Machine-learning estimates, not calculations

| crystal | symmetry | case | functional | remark | result |
|---|---|---|---|---|---|
| monoclinic HfO2 | - | first-neighbour pair formed by the Ba-on-Hf substitution and substitutional Se on the O site | ML-HSE06 | shallow levels aren't counted | transition level for 0/-2 relative to the VBM 2.6 eV |
| α-quartz SiO2 | P3221 | complex of Cd on the Si site and substitutional Cd on the Si sublattice | ML-estimated HSE06 | shallow levels aren't counted | 0/-1 level relative to the VBM 2.21 eV |